Properties predicted by machine learning.

We ran ML-r2SCAN on Ti₃Zn₈Ga₁₄Ni₂₁ (space group P4/nmm, #129) and found that its compression modulus is 164 GPa. When the (411) surface of NiPdGe (space group Pnma) is calculated with ML-RPBE, the DFT (RPBE) adsorption energy for H* is -0.4 eV.